Machine-learning estimates, not calculations

| crystal | method | remark | work per unit area to separate the interface into two free surfaces [J m-2] |
|---|---|---|---|
| rhombohedral KTbS$_{2}$(0001) on a trigonal SrSb$_{2}$O$_{6}$(10$\bar{1}$1) substrate | estimated r2SCAN+rVV10 | - | 0.39 |
| Fm-3m Au(110) on P-62m Pd2Si(10-10) | estimated r2SCAN+rVV10 | - | 2.64 |
| Cu3Au-type PaIr$_{3}$(100) on a cubic Fe$_{3}$O$_{4}$(100) substrate | estimated r2SCAN+rVV10 | - | 3.49 |
| hexagonal Re(10$\bar{1}$1) on a cubic YN(100) substrate | estimated r2SCAN+rVV10 | this method failed a lab check: work of separation | 2.41 |
| Im-3m Ta(110) on Pa-3 MgSe2(110) | estimated r2SCAN+rVV10 | this method failed a lab check: work of separation | 3.04 |
| tetragonal Y$_{2}$BiO$_{2}$(103) on a L10 MnPt(101) substrate | estimated r2SCAN+rVV10 | - | 1.78 |
| cubic LaSn$_{3}$(100) on a cubic AlP(100) substrate | estimated r2SCAN+rVV10 | this method failed a lab check: work of separation | 1.48 |
| cubic LaRh$_{2}$(111) on a monoclinic CuNbO$_{3}$(021) substrate | estimated r2SCAN+rVV10 | this method failed a lab check: work of separation | 2.03 |
| cubic PrN(100) on a cubic GaP(100) substrate | estimated r2SCAN+rVV10 | - | 1.68 |
| cubic NiAl(110) on a cubic Fe$_{3}$O$_{4}$(100) substrate | estimated r2SCAN+rVV10 | - | 1.96 |
| tetragonal NbAs(001) on an orthorhombic IrGe(011) substrate | estimated r2SCAN+rVV10 | - | 4.13 |
| hexagonal Mg(0001) on a cubic TiIr$_{3}$(110) substrate | estimated r2SCAN+rVV10 | - | 3.77 |